Estimated by a model fitted to DFT

Fm-3m Cu(111) on Fm-3m K2PdCl6(111) | ML-estimated r²SCAN+rVV10 (remark: this method failed a lab check: work of separation) | ideal work of separation (W_sep) 1.3 J/m²
Pnma CoB(001) on C2/m Sb2AsS2(20-1) | ML-estimated r²SCAN+rVV10 (remark: this method failed a lab check: work of separation) | ideal work of separation (W_sep) 1.9 J/m²
orthorhombic BaB2Se6(001)/fluorite CaF2(110) interface | ML-estimated r²SCAN+rVV10 | ideal work of separation (W_sep) 0.4 J/m²
Pm-3m TmAu(110) on I4/mmm Sr2ZnN2(110) | ML-estimated r²SCAN+rVV10 (remark: this method failed a lab check: work of separation) | ideal work of separation (W_sep) 1.7 J/m²
RuAl(110) on Ta2B(101) (CuAl2 structure) | ML-estimated r²SCAN+rVV10 (remark: this method has passed no lab check, and failed one on pairs that react) | separation work 4.4 J/m²
SnSe(010) (Cmcm)/cubic CdSe(100) interface | ML-estimated r²SCAN+rVV10 | ideal work of separation (W_sep) 0.4 J/m²
Pm-3m YPt3(100) on I-42d MgGeAs2(110) | ML-estimated r²SCAN+rVV10 (remark: this method failed a lab check: work of separation) | ideal work of separation (W_sep) 2.8 J/m²
hexagonal WC(10-11)/cubic ZrRh3(111) interface | ML-estimated r²SCAN+rVV10 | ideal work of separation (W_sep) 4.8 J/m²
P42/m PdS(101) on F-43m CdTe(110) | ML-estimated r²SCAN+rVV10 | ideal work of separation (W_sep) 1.1 J/m²
I41/amd YSi2(001) on Pm-3m TaIr3(111) | ML-estimated r²SCAN+rVV10 | ideal work of separation (W_sep) 4 J/m²
tetragonal Hf3Te2(001)/tetragonal Nb3Si(100) interface | ML-estimated r²SCAN+rVV10 | ideal work of separation (W_sep) 1.5 J/m²
monoclinic TaTe2(20-1)/hexagonal Ti2InN(0001) interface | ML-estimated r²SCAN+rVV10 | ideal work of separation (W_sep) 2 J/m²
fcc Pt(110)/monoclinic CuAl(001) interface | ML-estimated r²SCAN+rVV10 | ideal work of separation (W_sep) 4.7 J/m²
trigonal CaI2(0001)/cubic Cs2TeBr6(111) interface | ML-estimated r²SCAN+rVV10 | ideal work of separation (W_sep) 0.2 J/m²
hexagonal Pd2Si(10-10)/hcp Er(10-11) interface | ML-estimated r²SCAN+rVV10 | ideal work of separation (W_sep) 3.8 J/m²
monoclinic TaS3(10-2)/monoclinic Ta2Se3(10-1) interface | ML-estimated r²SCAN+rVV10 | ideal work of separation (W_sep) 0.4 J/m²